Predictions of a model fitted to DFT for known or invented materials.

RbYbBr3 (space group Pnma) | ML-r2SCAN+rVV10 (remark: without LO-TO splitting) | highest Γ-point phonon frequency 170 cm^-1
cubic samarium(III) oxide | ML-r²SCAN (remark: without LO-TO splitting) | highest Γ-point phonon frequency 567 cm^-1
LiSc2AsSe2 (space group P2_1/m) | ML-r²SCAN (remark: without LO-TO splitting) | highest Γ-point phonon frequency 345 cm^-1
PtCeSe4 (space group P2/m) | ML-r2SCAN+rVV10 (remark: without LO-TO splitting) | highest Γ-point phonon frequency 231 cm^-1
BaNi2Sn9 (space group P6/mmm) | ML-r²SCAN (remark: without LO-TO splitting) | highest Γ-point phonon frequency 215 cm^-1
Au3F8 (space group P2_1/c) | ML-r2SCAN+rVV10 (remark: without LO-TO splitting) | highest Γ-point phonon frequency 620 cm^-1
BaTi(AlO3)2 (space group R-3) | ML-r²SCAN (remark: without LO-TO splitting) | highest Γ-point phonon frequency 790 cm^-1
SrCuScTe2Se (space group Cmcm) | ML-r2SCAN+rVV10 (remark: without LO-TO splitting) | highest Γ-point phonon frequency 226 cm^-1
SmSF (space group P4/nmm) | ML-r²SCAN (remark: without LO-TO splitting) | highest Γ-point phonon frequency 360 cm^-1
ordered SrSe0.25S0.75 (space group R32) | ML-r²SCAN (remark: without LO-TO splitting) | highest Γ-point phonon frequency 235 cm^-1
MgZn3S4 (space group C2) | ML-r2SCAN+rVV10 (remark: without LO-TO splitting) | highest Γ-point phonon frequency 369 cm^-1
La2Ti2S7 (space group Fd-3m) | ML-r²SCAN (remark: without LO-TO splitting) | highest Γ-point phonon frequency 370 cm^-1
BaRhIn2 (space group Cmcm) | ML-r²SCAN (remark: without LO-TO splitting) | highest Γ-point phonon frequency 161 cm^-1
Al3AgAs2Se6 (space group P1) | ML-r2SCAN+rVV10 (remark: without LO-TO splitting) | highest Γ-point phonon frequency 403 cm^-1
BaAcAlO4 (space group P212121) | ML-r²SCAN (remark: without LO-TO splitting) | highest Γ-point phonon frequency 790 cm^-1
BaCo(SeO4)2 (space group R-3) | ML-r2SCAN+U+rVV10 (remark: without LO-TO splitting) | highest Γ-point phonon frequency 893 cm^-1
LiMgBO3 (lithium magnesium borate) (space group C2/c) | ML-r²SCAN (remark: without LO-TO splitting) | highest Γ-point phonon frequency 1332 cm^-1
InLuTe2 (space group R3m) | ML-r2SCAN+rVV10 (remark: without LO-TO splitting) | highest Γ-point phonon frequency 157 cm^-1
TlNbCl6 (space group C2/c) | ML-r2SCAN+rVV10 (remark: without LO-TO splitting) | highest Γ-point phonon frequency 382 cm^-1
In5O5(OH)Cl4 (space group Cmc2_1) | ML-HSE (remark: without LO-TO splitting) | highest Γ-point phonon frequency 2897 cm^-1
CaHg4F10 (space group I4/m) | ML-r²SCAN (remark: without LO-TO splitting) | highest Γ-point phonon frequency 381 cm^-1
K5HfF9 (space group Cmc2_1) | ML-r²SCAN (remark: without LO-TO splitting) | highest Γ-point phonon frequency 535 cm^-1
CuNiMgF6 (space group P-31c) | ML-r2SCAN+U (remark: without LO-TO splitting) | highest Γ-point phonon frequency 526 cm^-1
Ga2SiTe (space group R-3) | ML-r2SCAN+rVV10 (remark: without LO-TO splitting) | highest Γ-point phonon frequency 416 cm^-1
MnTl2SeS3 (space group P1) | ML-r²SCAN (remark: without LO-TO splitting) | highest Γ-point phonon frequency 354 cm^-1
KTlCr8Co2Se16 (space group P-1) | ML-r²SCAN (remark: without LO-TO splitting) | highest Γ-point phonon frequency 284 cm^-1
CaScIrTe6 (space group P-31c) | ML-r²SCAN (remark: without LO-TO splitting) | highest Γ-point phonon frequency 228 cm^-1
Ni4Ir4Ru (space group I-4m2) | ML-r²SCAN (remark: without LO-TO splitting) | highest Γ-point phonon frequency 267 cm^-1
Sc2BiSb3O12 (space group Aem2) | ML-r2SCAN+U (remark: without LO-TO splitting) | highest Γ-point phonon frequency 799 cm^-1
Na4Re2O9 (space group P1) | ML-r2SCAN0 (remark: without LO-TO splitting) | highest Γ-point phonon frequency 1007 cm^-1
Ca12PbI18O4 (space group P1) | ML-r2SCAN+rVV10 (remark: without LO-TO splitting) | highest Γ-point phonon frequency 453 cm^-1
FeS (ferrous sulfide) (space group C2/c) | ML-r2SCAN+U (remark: without LO-TO splitting) | highest Γ-point phonon frequency 336 cm^-1